Estimated by a model fitted to DFT

At the ML-r2SCAN level, the +3 state of Sb on interstitial sites in rhombohedral LaAlO3 shows a migration barrier of 1.71 eV.
At the estimated HSE06 level, the Se-on-O substitution with C at a site normally held by Be as its nearest neighbour in wurtzite BeO (remark: shallow levels aren't counted) shows a ε(0/-2) − E_V of 7.13 eV.
At the ML-estimated HSE06 level, Cd substituting for Hf paired with a Be_i interstitial in monoclinic HfO2 shows a defect-pair binding energy for Cd_Hf(0) + Be_i(+2) → Cd_Hf–Be_i(+2) of 0.52 eV.
According to ML-HSE06, Nb on the C site next to an extra, interstitial Cu atom in diamond (remark: shallow levels aren't counted) has a E(0/-1) − E_VBM of 4.75 eV.
At the ML-HSE06 level, La on Zr's site next to P on Hf's site in HfZrO4 (Pc) (an ordered alloy) shows a binding energy (positive if they attract) (La_Zr(-1) + P_Hf(-3) → La_Zr–P_Hf(-4)) of 0.11 eV.
At the estimated HSE06 level, the Te_O-F_i pair in monoclinic ZrO2 shows a binding energy with the Fermi level at mid-gap of 0.71 eV.
According to estimated HSE06, the 1NN complex of a single Zr atom replacing Zn with the Si-on-Zn substitution in zinc-blende ZnSe (F-43m) has a binding energy (positive if they attract) (Si_Zn(0) + Zr_Zn(0) → Si_Zn–Zr_Zn(0)) of 0.44 eV.
At the surrogate r2SCAN level, mobile interstitial Se [-2] in β-Ga2O3 shows a diffusion barrier of 0.99 eV.
According to surrogate HSE06, Mg on Sn's site next to Zn on Sn's site in tetragonal rutile SnO2 has a binding energy (Fermi level at mid-gap) of 0.55 eV.
At the surrogate HSE06 level, interstitial Br atoms in the +1 charge state in zinc-blende AlAs shows an energy barrier for diffusion (excluding formation) of 1.27 eV.
At the estimated HSE06 level, Zr on the Al sublattice directly beside an interstitial K atom in wurtzite AlN (remark: shallow levels aren't counted) shows a transition level above valence band (0/-1) of 5.42 eV.
According to estimated HSE06, C-site Co with an adjacent C vacancy in charge state +2 in SiC (4H) has a migration barrier of 4.81 eV.
According to estimated HSE06, F on S's site next to Ga on Mo's site in molybdenite (MoS2) (P63/mmc) has a binding energy for all-neutral constituents of 1.62 eV.
At the ML-predicted HSE06 level, the first-neighbour pair formed by Ga on the O sublattice and Na occupying one Zn site in wurtzite ZnO (remark: shallow levels aren't counted) shows a transition level above valence band (+3/+2) of 0.7 eV.
According to surrogate HSE06, interstitial F next to interstitial Fe in hexagonal GaN (remark: shallow levels aren't counted) has a transition level above valence band (0/-1) of 3.17 eV.
According to estimated HSE06, the C_S-Y_W pair in bulk 2H-WS2 has a pair binding energy at total charge -1 of 0.58 eV.
At the surrogate HSE06 level, a nearest-neighbor pair of Se on the O site and a N atom occupying an O site in bixbyite In2O3 shows a fixed-charge binding energy for N_O(+1) + Se_O(0) → N_O–Se_O(+1) of 1.21 eV.
According to surrogate r2SCAN, the Pt interstitial with charge +2 in zinc-blende GaP has an energy barrier for diffusion (excluding formation) of 1.04 eV.
According to ML-estimated HSE06, C on O's site next to interstitial vanadium (V, which isn't a vacancy) in cubic Y2O3 (Ia-3) has an Eb (neutral defects, > 0 is attractive) of 3.41 eV.
According to ML-predicted HSE06, Be in place of one Ge atom beside Ag at a Ge site in alpha-Ge (remark: shallow levels aren't counted) has a thermodynamic charge transition level (-1/-2) from the valence band of 0.31 eV.
At the ML-estimated HSE06 level, C on O's site next to Hf on La's site in hexagonal La2O3 (P-3m1) shows a stabilization energy of the pair in C_O(-2) + Hf_La(-1) → C_O–Hf_La(-3) of 0.38 eV.
At the surrogate HSE06 level, the Br-on-O substitution paired with Cl occupying one O site at nearest-neighbour distance in zircon, ZrSiO4 shows a binding energy (positive if they attract) (Br_O(-1) + Cl_O(+1) → Br_O–Cl_O(0)) of 0.88 eV.
According to ML-estimated HSE06, substitutional Zn on the Ti site and an interstitial C atom on neighbouring sites in rutile (TiO2) has an association energy for Zn_Ti(-2) + C_i(+4) → Zn_Ti–C_i(+2) of 1.14 eV.
According to ML-r2SCAN, C_i with charge 0 in GeO2 (α-quartz) has a migration energy of 2.29 eV.
At the estimated r2SCAN level, the Sn interstitial [+4] in Cu2O (Pn-3m) (cuprite) shows a rate-limiting migration barrier of 1.06 eV.
According to ML-estimated HSE06, the Mg_Zn-W_Ga pair in crystalline InGaZnO4, with Ga and Zn ordered in rows (remark: shallow levels aren't counted) has a +2/+1 charge-state transition energy above the VBM of 2.55 eV.
According to surrogate HSE06, the 1NN complex of one Mg atom in place of a host B atom with a single Ga atom replacing B in bulk hexagonal BN (remark: shallow levels aren't counted) has a 0/-1 level relative to the VBM of 2.33 eV.
According to surrogate HSE06, W in interstitial configuration carrying total charge +2 in zinc-blende ZnTe has a migration energy of 1.33 eV.
At the estimated r2SCAN level, interstitial Ge diffusion in SnO (P4/nmm) (tetragonal, charge -2) shows a rate-limiting migration barrier of 0.99 eV.
According to ML-estimated r2SCAN, the interstitial W atom in the +3 charge state in Al2O3 (θ-phase) has a long-range migration barrier of 1.64 eV.
According to surrogate HSE06, Fe at an interstitial site in the first coordination shell of a vacancy on the O sublattice in cubic Sc2O3 (Ia-3) has a binding energy associated with v_O(+2) + Fe_i(+2) → v_O–Fe_i(+4) of -0.69 eV.
According to estimated HSE06, a complex of a sulfur atom occupying an arsenic site and zirconium replacing a gallium atom in zinc-blende GaAs has a binding energy associated with S_As(+1) + Zr_Ga(+1) → S_As–Zr_Ga(+2) of -0.3 eV.